Estimates, from a fitted model

# ML-estimated static dielectric constant ε_s; ML-estimated energy gap [eV]
Ba3(BO3)2: 10 5.4
In2PtS4: 14 1.5
SrScLaO4: 24 5.4
CuWBi2O6: 49 2.0
Li2CaAs4O12: 9 5.1
Ba2NbBiS6: 41 1.3
MgNi3Ti4O12: 20 2.6
CdMnO3: 20 1.9
Ca2MgTeO6: 13 4.3
Li3.12V0.04P0.96O4: 5.9 4.6
Er2NiS4: 17 1.2
CsNbZnO4: 9 4.8
PbSn0.37Ti0.63O3: 623 3.4
Eu1.89Sm0.11O3: 17 4.1
LiCdVO4: 10 3.2
Sr2WCO7: 13 4.1
Y6WS12: 18 1.8
Ca2(BO3)I (P321): 7.5 5.3
BaAs2(HO2)4: 8 5.1
Ba3Sn3B2O12: 15 4.0
ZnCoF4: 7.0 5.7
RbTa(SiO3)3: 7.3 5.7
Li2GeS3O8: 6.2 5.4
O7Rb3Si2Y: 8 5.8